compound	space group	method	result
Na3Li3O4	P-4	ML-r2SCAN+U	clamped-ion dielectric permittivity ε(∞) 2.76
CaP6N12H4	Cmce	ML-HSE06	clamped-ion dielectric permittivity ε(∞) 3.66
cubic Sn₂₇O₂₆	Fm3̄m	ML-r2SCAN	high-frequency dielectric constant ε∞ (r2SCAN) 6.32
hexagonal Nd₂OSF₂	P6₃/m	ML-r2SCAN	clamped-ion dielectric permittivity ε(∞) 4.26
orthorhombic HoY₇O₁₂	I2₁2₁2₁	ML-r2SCAN	clamped-ion dielectric permittivity ε(∞) 3.74
triclinic CuNi₂TeO₆	P1	ML-HSE06	clamped-ion dielectric permittivity ε(∞) 4.51
triclinic Ba₂₄HgZr₅O₃₆	P1̄	ML-HSE06	clamped-ion dielectric permittivity ε(∞) 3.95
trigonal NiGe₂SiO₇	P3̄m1	ML-HSE06	clamped-ion dielectric permittivity ε(∞) 3.51